Values estimated by a neural network for materials that may not exist (not calculations).

ML-r²SCAN+rVV10 run on SrHg (100) [Pm-3m]/Cr2O3 (01-12) [R-3c] (remark: this method failed a lab check) finished: work per unit area to separate the interface into two free surfaces = 1.55 J/m^2
ML-r2SCAN meta-GGA run on Tb2Ag2Sn [#127], (100) slab finished: work function = 3.74 eV
ML-r2SCAN meta-GGA run on crystalline MgTc/ZrO2 stack, with 7 O/nm² at the interface (remark: a learned potential made the glass) finished: unrelaxed work of separation = 3.70 J/m^2
ML-HSE06 hybrid DFT run on BaMg(PO4)F [#9], (010) slab, from the bulk band edges finished: ionisation energy = 8.05 eV